Estimates from a network trained on simulations (not simulated directly)

According to ML-r²SCAN with HSE06 band edges, W5Si3 on AlGaN2(0001) (remark: this method failed a lab check) has an E_c − E_F at the interface of 1.66 eV.
According to ML-r²SCAN with HSE06 band edges, MgRh on c-BN(001) (remark: this method failed a lab check) has an E_c − E_F at the interface of 3.47 eV.
According to ML-r²SCAN with HSE06 band edges, a RhSb/CdTe (001) Schottky contact (remark: this method failed a lab check) has an E_c − E_F at the interface of 0.51 eV.
According to ML-r²SCAN with HSE06 band edges, a TiB2/Ge (111) Schottky contact (remark: this method failed a lab check) has an E_c − E_F at the interface of 0.62 eV.
At the ML-r²SCAN with HSE06 band edges level, Ru2B3 on ZnS(110) (remark: this method failed a lab check) shows an E_c − E_F at the interface of 1.32 eV.
At the ML-r²SCAN with HSE06 band edges level, a Ru2Si/SiGe (001) Schottky contact (remark: this method failed a lab check) shows an E_c − E_F at the interface of 0.78 eV.
At the ML-r²SCAN with HSE06 band edges level, a V2C/ZnSe (110) Schottky contact (remark: this method failed a lab check) shows an E_c − E_F at the interface of 0.61 eV.
According to ML-r²SCAN with HSE06 band edges, Nb5Te4 on 4H-SiC(0001) (remark: this method failed a lab check) has an E_c − E_F at the interface of 0.80 eV.